Within ML-r2SCAN+U, PuMn7ClF18 [I4/m] (remark: without LO-TO splitting) is found to have a highest-frequency Γ mode without LO–TO splitting of 482 cm⁻¹.
Ni12InSn3 [P4/mmm] was studied in ML-r²SCAN (remark: without LO-TO splitting), where its highest-frequency Γ mode without LO–TO splitting equals 289 cm⁻¹.
Within ML-r2SCAN+rVV10, ordered CaTe0.8S0.2 [Immm] (remark: without LO-TO splitting) is found to have a highest-frequency Γ mode without LO–TO splitting of 243 cm⁻¹.
CaSn2 [P4332] was studied in ML-r²SCAN (remark: without LO-TO splitting), where its highest-frequency Γ mode without LO–TO splitting equals 178 cm⁻¹.
EuAsO2Cl [P21/m] was studied in ML-r²SCAN (remark: without LO-TO splitting), where its highest-frequency Γ mode without LO–TO splitting equals 736 cm⁻¹.
Rb14Ho2Ir3O16 [C2/m] was studied in ML-r²SCAN (remark: without LO-TO splitting), where its highest-frequency Γ mode without LO–TO splitting equals 690 cm⁻¹.
SrVOF5 [I222] was studied in ML-r²SCAN (remark: without LO-TO splitting), where its highest-frequency Γ mode without LO–TO splitting equals 1015 cm⁻¹.
Within ML-r2SCAN+U, CaMn(BiO3)2 [R-3] (remark: without LO-TO splitting) is found to have a highest-frequency Γ mode without LO–TO splitting of 647 cm⁻¹.